Machine-learning estimates for known or invented materials

ML-r2SCAN meta-GGA run on PdCoRhGe (I-4m2, No. 119) finished: compression modulus = 198 GPa
ML-r2SCAN meta-GGA run on ScIrAu2 (Fm-3m, No. 225) finished: compression modulus = 177 GPa
ML-r²SCAN+rVV10 run on interface between Pt(111) and LiGaO2(010) (β-NaFeO2 structure) (remark: this method failed a lab check) finished: interface separation energy = 1.46 J/m2
an ML model of a dielectric-dependent hybrid+SOC run on PbTiO3/SrZr0.5Hf0.5O3 heterojunction on a (001) Ba0.5Pb0.5TiO3 substrate (remark: this method failed a lab check) finished: E_c(SrZr0.5Hf0.5O3) - E_c(PbTiO3) = 2.22 eV
ML-r2SCAN meta-GGA run on Rb2MoO2F4 (P21/c) finished: estimated VBM–CBM gap = 3.87 eV
ML-r²SCAN+rVV10 run on Cs2Y2PaS6 (C2/m, No. 12) finished: hole effective mass m_p* = 43 mₑ
ML-r²SCAN with HSE06 band edges run on ErGa3/GaN(0001) Schottky contact (remark: this method failed a lab check; 4f levels left out) finished: electron Schottky barrier = 0.82 eV
ML-r²SCAN+rVV10 run on Rb2Ge3P3 (P-1), neutral P vacancy, P-rich finished: energy of formation = 1.78 eV
ML-r2SCAN meta-GGA run on Co host with V solute at T = 600 K finished: intergranular segregation free energy = -0.18 eV
ML-r²SCAN+U run on K2V(PO4)2(100) slab (C2/m, No. 12) finished: γ_surf = 0.43 J/m2
ML-r2SCAN meta-GGA run on MgAg2Au (I4/mmm, No. 139) finished: shear modulus of elasticity = 29.9 GPa
ML-r2SCAN meta-GGA run on amorphous Mo76Al24 oxide (remark: a learned potential made the glass) finished: low-frequency dielectric constant = 9.6